Values estimated by a neural network for possibly hypothetical materials (not simulated directly).

crystal, symmetry, functional, estimated band gap [eV]
orthorhombic magnesium chromium fluoride (MgCrF5), Immm, ML-HSE06, 5.25
Sc4As6Se9S6, C2/m, ML-HSE06+D3, 1.26
orthorhombic titanium gallium nitride (Ti4GaN2), Cmcm, ML-HSE06, 0.00
trigonal cesium thorium arsenide (CsTh2As3), P-3m1, ML-DD-RSH-CAM with spin-orbit coupling, 1.14
rhombohedral Cd2In2Se3SCl2, R3m, ML-HSE06, 1.83
cubic Cu3ScPo4, P-43m, ML-HSE06, 0.00
monoclinic cadmium rhodium fluoride (CdRhF7), P21/c, ML-HSE06, 2.13
orthorhombic potassium vanadium iridium fluoride (KVIrF8), Imm2, ML-HSE06, 2.16